Task: estimate the ML-r²SCAN result for Ca2Zn (I4/mmm, tetragonal).
Answer: density of states at the Fermi level 0.80 per eV per atom

Task: estimate the ML-r²SCAN result for Zn6AgPt (P-6m2, hexagonal).
Answer: density of states at the Fermi level 0.269 per eV per atom

Task: estimate the ML-r²SCAN result for Fe5Ga2As (Pbam, orthorhombic).
Answer: density of states at the Fermi level 0.478 per eV per atom

Q: What does ML-r²SCAN give for V4FeB2P2 (Cmce, orthorhombic)?
A: The density of states at the Fermi level is 0.516 per eV per atom.

Q: What does ML-r²SCAN give for V3Rh3Ir2 (Immm, orthorhombic)?
A: The density of states at the Fermi level is 0.78 per eV per atom.

Q: What does ML-r²SCAN give for Hf3Zr2Al8FeNi4 (P-42m, tetragonal)?
A: The density of states at the Fermi level is 0.473 per eV per atom.

Task: estimate the ML-r²SCAN result for Sc12Al2V10GaPt5 (C2/m, monoclinic).
Answer: density of states at the Fermi level 0.63 per eV per atom

Q: What does ML-r²SCAN give for MgCo2NiCa (P4/mmm, tetragonal)?
A: The density of states at the Fermi level is 0.482 per eV per atom.

Q: What does ML-r2SCAN+rVV10 give for KRhTa2 (P4/nmm, tetragonal)?
A: The density of states at the Fermi level is 0.75 per eV per atom.

Task: estimate the ML-r²SCAN result for Pt4AuP (C2/c).
Answer: density of states at the Fermi level 0.397 per eV per atom

Task: estimate the ML-r²SCAN result for CaHfCu6 (Pmm2, orthorhombic).
Answer: density of states at the Fermi level 0.482 per eV per atom

Q: What does ML-r²SCAN give for MoPd8 (P-6m2, hexagonal)?
A: The density of states at the Fermi level is 0.89 per eV per atom.

Task: estimate the ML-r2SCAN+rVV10 result for Ba3SnAs (P21/m).
Answer: density of states at the Fermi level 0.187 per eV per atom

Task: estimate the ML-r²SCAN result for Ti4InGa7Ru4 (Immm).
Answer: density of states at the Fermi level 0.420 per eV per atom

Task: estimate the ML-r²SCAN result for Pu2Co8Si3Sn4 (R-3m, rhombohedral).
Answer: density of states at the Fermi level 0.513 per eV per atom

Task: estimate the ML-r²SCAN result for Ba2Cu9Ge8 (Fd-3m).
Answer: density of states at the Fermi level 0.313 per eV per atom